Machine-learning estimates, not calculations

* o-HfO2 (Pca21), vacancy-aluminum pair (Vac_Hf–Al_Hf): surrogate HSE06 (remark: shallow levels aren't counted) (-/2-) thermodynamic transition level above the valence band edge 1.95 eV